Surrogate-model predictions

Calculations on N substituting for O adjacent to Sc substituting for Hf in baddeleyite-type HfO2 with ML-predicted HSE06 hybrid DFT (remark: shallow levels aren't counted) yield a triple donor level (+3/+2) below Ec of 4.19 eV.
With ML-predicted HSE06 hybrid DFT, we obtain for In substituting for Y adjacent to La substituting for Y in cubic Y2O3 (Ia-3) (remark: shallow levels aren't counted) a transition level (0/-2) below Ec of 0.39 eV.
With ML-HSE06 hybrid DFT, we obtain for Ta substituting for Al adjacent to a H interstitial defect in wurtzite AlN (remark: shallow levels aren't counted) an acceptor level (0/-1) below Ec of 0.59 eV.
Calculations on Re on Si's site next to Ru on C's site in 3C-SiC (F-43m) with ML-predicted HSE06 hybrid DFT (remark: shallow levels aren't counted) yield a double donor level (+2/+1) below Ec of 1.21 eV.
With surrogate HSE06 hybrid DFT, we obtain for Mn substituting for Hf adjacent to a Hf vacancy in zircon-type HfSiO4 (remark: shallow levels aren't counted) a triple acceptor level (-2/-3) below Ec of 5.22 eV.
With ML-predicted HSE06 hybrid DFT, we obtain for B substituting for Zr adjacent to a Fe interstitial defect in ordered Hf0.5Zr0.5O2 (Pc) (compositionally ordered alloy) (remark: shallow levels aren't counted) a triple acceptor level (-2/-3) below Ec of 0.31 eV.
With surrogate HSE06 hybrid DFT, we obtain for C substituting for O adjacent to a Ti vacancy in anatase TiO2 (remark: shallow levels aren't counted) a transition level (+2/0) below Ec of 0.67 eV.
With ML-HSE06 hybrid DFT, we obtain for Ga on Si's site next to N on Ge's site in zinc-blende SiGe (F-43m) (an ordered alloy) (remark: shallow levels aren't counted) an acceptor level (0/-1) below Ec of 0.21 eV.
Calculations on Mg substituting for Al adjacent to a Be interstitial defect in theta-Al2O3 with surrogate HSE06 hybrid DFT (remark: shallow levels aren't counted) yield a transition level (+1/-1) below Ec of 1.02 eV.